Throughout this document, values are a machine-learned model's estimates of what the named functional would produce, not calculations or measurements. Some random noise has been added.

Applied to an overlayer of AgMg(110) on W2B(101) (CuAl2 structure) with N at 0.19 monolayer coverage at the buried interface (remark: this method has passed no lab check, and failed one on pairs that react), ML-estimated r2SCAN+rVV10 gives the work of separation as 2.73 J/m2.
Next is a defect pair in SiO2 with C on the O sublattice next to Ag occupying one Si site (remark: all defects neutral), where ML-estimated HSE06 puts the pair binding energy at 2.65 eV.
The ML-estimated r2SCAN number for the energy of segregation (dopant at the optimal interface site minus dopant in the semiconductor) of the Ni3Ge/Si(110) interface with Te substituting for Si (remark: an idealized interface) is about -1.62 eV.
Within ML-estimated r2SCAN, the segregation energy (best interface site versus semiconductor bulk, negative values favour pile-up) for an extra Cr atom between lattice sites at the interface between Ag and Si(110) (remark: an idealized interface) comes to -1.2 eV.
The ML-estimated r2SCAN+rVV10 number for the relaxed adhesion energy (work per area to split the interface, minimized over which surface keeps the impurity) of Al3Sc(111)/anti-CdI2-type Ta2C(0001) with 3.7 atoms/nm² of S between film and substrate (remark: this method has passed no lab check, and failed one on pairs that react) is 1.7 J/m².
The value we adopt for the ML-estimated HSE06 interstitial trapping energy of an extra Ta atom between lattice sites held at the vacancy-dopant cluster B3V in Ge (remark: all defects neutral) is 5.5 eV.
For one C atom in an interstitial position at the Lu (hcp)/SiGe(110) interface (remark: an idealized interface), the segregation energy per atom (most stable interface position minus a position inside the semiconductor) expected from ML-estimated r2SCAN is -2.8 eV.
At the ML-estimated r2SCAN+rVV10 level, the relaxed separation work (lower of the values for leaving the impurity on the film or on the substrate) for a layer of Ag(001) on a substrate of HfO2(210) (polar orthorhombic hafnia structure) with P at a dose of 1.1e15 cm^-2 sandwiched between them (remark: this method failed a lab check: a work of adhesion's change between two substrates) is about 0.69 J/m2.
Note that the ML-estimated HSE06 total binding energy for the dopant-decorated vacancy S2Al2V in germanium (remark: all defects neutral) is 5.1 eV.
